ML estimates for known or invented materials (not calculations).

ML-r2SCAN with hybrid band edges gives a-Si<sub>0.6</sub>Ti<sub>0.4</sub>O<sub>2</sub> on 1L WSe<sub>2</sub> (remark: a learned potential made the glass; this method failed a lab check) a CBM of Si<sub>0.6</sub>Ti<sub>0.4</sub>O<sub>2</sub> relative to WSe<sub>2</sub> of 0.48 eV. ML-r²SCAN gives a neutral Sb vacancy in Pd4SnSb (C2/m) (Sb-rich) a formation energy of 1.83 eV. ML-r2SCAN+rVV10 predicts that CuPd (110) on a tetragonal zirconia-structured HfO<sub>2</sub> (101) substrate (remark: this method failed a lab check) has a work of interfacial separation per unit area of 1.25 J/m². ML-HSE06 predicts that Cs2 Cu2 F7 K1 (Imm2, no. 44) has an estimated band gap of 4.29 eV. ML-r2SCAN with HSE06 band edges predicts that NbNi3 on InAlP2(110) (remark: this method failed a lab check) has an n-type Schottky barrier of 1.03 eV. ML-r2SCAN with HSE06 band edges predicts that YIr2 on GaN(000-1) (remark: this method failed a lab check) has an n-type Schottky barrier of 0.29 eV. an ML model of the study of a defect (r2SCAN+rVV10, against HSE06's band edges, with one trapped carrier's self-interaction removed) gives Sm on Mg's site in Mg2Be3TeS4 (I-4m2) (remark: further charges may be stable) an E<sub>f</sub>(defect) at E<sub>F</sub> = (E<sub>V</sub> + E<sub>C</sub>)/2 for the most favorable chemical potentials of 1.56 eV. ML-HSE06 gives the (100) Ca2 Se4 Zr1 surface (Pbam, no. 55) (from the bulk band edges) a VBM depth below vacuum of 5.74 eV.